Properties predicted by machine learning for materials that may not exist

TiMoGaC (space group P-3m1)
functional: ML-r²SCAN
remark: without LO-TO splitting
highest phonon wavenumber at q = 0 (without LO–TO splitting): 642 1/cm

monoclinic YZrNbO$_{6}$ (space group P2/c, monoclinic)
functional: ML-r²SCAN
remark: without LO-TO splitting
highest phonon wavenumber at q = 0 (without LO–TO splitting): 790 1/cm

orthorhombic CuMg$_{14}$ZnO$_{16}$ (space group Cmmm, orthorhombic)
functional: ML-HSE06
remark: without LO-TO splitting
highest phonon wavenumber at q = 0 (without LO–TO splitting): 634 1/cm

TaNbO5 (space group Pnma)
functional: ML-r²SCAN
remark: without LO-TO splitting
highest phonon wavenumber at q = 0 (without LO–TO splitting): 1033 1/cm

hexagonal Sc$_{5}$W$_{2}$AlB$_{8}$C$_{2}$ (space group P-6m2, hexagonal)
functional: ML-r²SCAN
remark: without LO-TO splitting
highest phonon wavenumber at q = 0 (without LO–TO splitting): 931 1/cm

cubic Cs$_{4}$SiTe$_{4}$ (space group P-43m, cubic)
functional: ML-r2SCAN+rVV10
remark: without LO-TO splitting
highest phonon wavenumber at q = 0 (without LO–TO splitting): 320 1/cm

orthorhombic BaZr$_{3}$P$_{2}$ (space group Fmm2, orthorhombic)
functional: ML-r²SCAN
remark: without LO-TO splitting
highest phonon wavenumber at q = 0 (without LO–TO splitting): 322 1/cm

orthorhombic Y$_{2}$SiO$_{5}$ (space group Pnma, orthorhombic)
functional: ML-r²SCAN
remark: without LO-TO splitting
highest phonon wavenumber at q = 0 (without LO–TO splitting): 979 1/cm

CaYAgHgO4 (space group P2/m)
functional: ML-r²SCAN
remark: without LO-TO splitting
highest phonon wavenumber at q = 0 (without LO–TO splitting): 653 1/cm

Rb2NaY3Ti6Ge6O30 (space group P-1)
functional: ML-HSE06
remark: without LO-TO splitting
highest phonon wavenumber at q = 0 (without LO–TO splitting): 947 1/cm

tetragonal LiInS$_{2}$ (space group I-42d, tetragonal)
functional: ML-r²SCAN
remark: without LO-TO splitting
highest phonon wavenumber at q = 0 (without LO–TO splitting): 377 1/cm

hexagonal GdAs$_{3}$O$_{6}$ (space group P-6c2, hexagonal)
functional: ML-r²SCAN
remark: without LO-TO splitting
highest phonon wavenumber at q = 0 (without LO–TO splitting): 856 1/cm

CaTiO3 (space group Pnma)
functional: ML-r²SCAN
remark: without LO-TO splitting
highest phonon wavenumber at q = 0 (without LO–TO splitting): 819 1/cm

CuRh(SeO4)2 (space group C2/m)
functional: ML-r²SCAN
remark: without LO-TO splitting
highest phonon wavenumber at q = 0 (without LO–TO splitting): 870 1/cm

ZnFe2F12 (space group P-1)
functional: ML-r2SCAN+U+rVV10
remark: without LO-TO splitting
highest phonon wavenumber at q = 0 (without LO–TO splitting): 725 1/cm

monoclinic SrCa$_{3}$Ge$_{2}$ (space group Pm, monoclinic)
functional: ML-r²SCAN
remark: without LO-TO splitting
highest phonon wavenumber at q = 0 (without LO–TO splitting): 210 1/cm

monoclinic Rb$_{2}$InSbS$_{4}$ (space group P2$_{1}$/m, monoclinic)
functional: ML-r²SCAN
remark: without LO-TO splitting
highest phonon wavenumber at q = 0 (without LO–TO splitting): 356 1/cm

AgAl3As2Se2 (space group P-4m2)
functional: ML-r2SCAN+rVV10
remark: without LO-TO splitting
highest phonon wavenumber at q = 0 (without LO–TO splitting): 405 1/cm

TlAsO4 (space group Cmcm)
functional: ML-r²SCAN
remark: without LO-TO splitting
highest phonon wavenumber at q = 0 (without LO–TO splitting): 899 1/cm

BaAl4Te7 (space group Pc)
functional: ML-r2SCAN+rVV10
remark: without LO-TO splitting
highest phonon wavenumber at q = 0 (without LO–TO splitting): 374 1/cm

BaMgCr2O8 (space group P-3m1)
functional: ML-r²SCAN
remark: without LO-TO splitting
highest phonon wavenumber at q = 0 (without LO–TO splitting): 1005 1/cm

orthorhombic K$_{3}$TlAu$_{8}$Se$_{6}$ (space group Pmmn, orthorhombic)
functional: ML-r²SCAN
remark: without LO-TO splitting
highest phonon wavenumber at q = 0 (without LO–TO splitting): 243 1/cm

orthorhombic PbY$_{2}$S$_{4}$ (space group Pnma, orthorhombic)
functional: ML-HSE06
remark: without LO-TO splitting
highest phonon wavenumber at q = 0 (without LO–TO splitting): 341 1/cm

monoclinic Nb$_{2}$V$_{2}$C$_{3}$ (space group C2/m, monoclinic)
functional: ML-r²SCAN
remark: without LO-TO splitting
highest phonon wavenumber at q = 0 (without LO–TO splitting): 729 1/cm

SrCaPdO3 (space group C2/m)
functional: ML-r²SCAN
remark: without LO-TO splitting
highest phonon wavenumber at q = 0 (without LO–TO splitting): 633 1/cm

lithium protactinium tin sulfide (LiPaSnS₄) (space group Imma)
functional: ML-r2SCAN+rVV10
remark: without LO-TO splitting
highest phonon wavenumber at q = 0 (without LO–TO splitting): 353 1/cm

FeCoGe₂O₆ (space group Pmm2)
functional: ML-r2SCAN+U
remark: without LO-TO splitting
highest phonon wavenumber at q = 0 (without LO–TO splitting): 811 1/cm

rhombohedral KCdO$_{2}$ (space group R-3m, rhombohedral)
functional: ML-r²SCAN
remark: without LO-TO splitting
highest phonon wavenumber at q = 0 (without LO–TO splitting): 552 1/cm

triclinic CuCoO$_{2}$ (space group P-1, triclinic)
functional: ML-r²SCAN
remark: without LO-TO splitting
highest phonon wavenumber at q = 0 (without LO–TO splitting): 673 1/cm

TiSi3C4 (space group R3m)
functional: ML-r²SCAN
remark: without LO-TO splitting
highest phonon wavenumber at q = 0 (without LO–TO splitting): 926 1/cm

Sr2Au(SeO4)2 (space group P-4m2)
functional: ML-r²SCAN
remark: without LO-TO splitting
highest phonon wavenumber at q = 0 (without LO–TO splitting): 866 1/cm

monoclinic Bi$_{3}$SbS$_{6}$ (space group P2$_{1}$, monoclinic)
functional: ML-r2SCAN+rVV10
remark: without LO-TO splitting
highest phonon wavenumber at q = 0 (without LO–TO splitting): 316 1/cm